Rough figures, taken from calculations and perturbed at random.

In approximate r2SCAN+rVV10, the work of separation associated with I-42m Cu2WS4(001) on Pnma BaCO3(101) is 0.18 J/m².
The approximate r²SCAN valence band offset (Si less Si0.75Ge0.25) for the interface of Si on Si0.75Ge0.25(001) (remark: the alloy is an ordered stand-in) is 0.0 eV.
Our approximate HSE06 estimate of the binding energy (positive if they attract) (between neutral defects) for a defect pair of a beryllium substitutional on gallium and a magnesium substitutional on gallium in GaAs is about 0.0 eV.
Approximate HSE06 predicts the transition level above valence band (-2/-3) for a defect pair of a lanthanum substitutional on hafnium and a titanium substitutional on hafnium in zircon-type HfSiO4 to be about 6.30 eV.
Here the conduction offset (film less substrate) for a tetragonal LaCuOS(102)/monoclinic Bi2In4S9(001) stack is given by approximate r2SCAN+rVV10 with HSE06 band edges as about 1.10 eV.
In this work, the transition level above valence band (-1/-2) for a defect pair of an aluminum substitutional on silicon and a titanium substitutional on hafnium in hafnon (HfSiO4) at the approximate PBE0 level is about 4.62 eV.
The approximate PBE0 prediction for the binding energy (positive if they attract) (C_Al(0) + Y_Al(0) → C_Al–Y_Al(0)) of a defect pair of a carbon substitutional on aluminum and an yttrium substitutional on aluminum in alpha-Al2O3 (R-3c) is about 0.3 eV.
Method: approximate r2SCAN+rVV10 with HSE06 band edges; property: electron barrier from the lower sheet into the upper; structure: a MgPSe3/MoSi2N4 van der Waals heterostructure; value: about 0.07 eV.
Here the partition energy (inside Si0.5Ge0.5 less inside Si) for Sb incorporated on Ge or Si sites at the boundary between the Si0.5Ge0.5 layer and the underlying Si(111) (1.95·10¹⁴ at./cm²) (remark: the alloy is an ordered stand-in) is given by approximate HSE06 as 0.12 eV.
Approximate r2SCAN (Ansatz, on VASP's structure, cells: 2) segregation energy from the bulk for the As-doped a-Mo0.33Si0.67/Si contact (sample 1, dopant on Si site 1 in plane 4, with 4 Si neighbors): about -0.7 eV.
Within approximate r²SCAN, the segregation energy (from the interior of Si) for interstitial Cu at the Si/Si0.75Ge0.25(001) interface (1.66·10¹⁴ at./cm²) (remark: the alloy is an ordered stand-in) comes to about 0.1 eV.
For a PtTeS/WSTe van der Waals heterostructure (remark: unreliable, as it has next to no gap), approximate r2SCAN+rVV10 with HSE06 band edges gives the electron barrier from the lower sheet into the upper as about -1.3 eV.
Checked the approximate HSE06 migration barrier (in all three dimensions) for vacancy-assisted diffusion of substitutional hafnium on yttrium sites in bixbyite Y2O3 (charge state -2) and got 3.38 eV.
System: a defect pair of a zirconium substitutional on scandium and a vacancy on the oxygen sublattice in cubic Sc2O3 (Ia-3); functional: approximate HSE06; binding energy (positive if they attract) (Fermi level at the host's own trapped hole's level): -1.06 eV.
For orthorhombic NiFe2O4(011) [spinel (111)]/hexagonal Al5C3N(0001), approximate r2SCAN+rVV10 gives the work of separation as about 1.79 J/m².
The short answer is that the approximate HSE06 segregation energy (from the interior of GaAs) for C in place of As at the interface of Al0.5Ga0.5As on GaAs(001) (1.56×10¹⁴ per cm²) is -0.21 eV.
The approximate HSE06 value of the transition level below conduction band (+1/0) for a defect pair of substitutional gold and hydrogen at an interstitial site in Si is about 1.2 eV.
